Estimates, from a fitted model

For each compound: ML-estimated bulk modulus [GPa]; ML-estimated formation enthalpy [eV atom⁻¹]; ML-estimated Young modulus [gigapascals]; ML-estimated melting temperature [kelvins]; ML-estimated atomic volume [Å³]
CrCuO5 33.0 -1.2 51 733 13.56
Sb3H14C6N2O10 14.1 -0.65 20.8 469 10.83
Ir0.68Ru0.32 338 -0.02 533 2527 13.90
MnBiSO 56 -1.1 70 1216 18.40
CsFeSiO4 46.4 -2.5 62 1402 16.90
Hg0.4Cd0.6S 57 -0.54 47.2 1297 25.1
Se0.98Te0.02 14.7 0.03 25.9 494 27.6
Ba2KCdF7 51 -3.5 60 1312 17.54
Sr4P2O9 84 -3.3 108 2022 14.22
K1.81Na0.19MgC2O6 55 -2.2 74 1040 12.27
Sr0.02Ca0.98CO3 70 -2.5 83 1341 11.86
Ru0.77Pt0.23 302 -0.02 418 2297 13.89
FeRh2S4 102 -0.52 108 1480 17.10
CsLiErF5 31.3 -3.7 39.7 1012 16.76
Hf2AuAs3 (No. 115) 125 -0.75 131 1649 19.26
Ho12S 47.4 -0.37 65 1566 29.8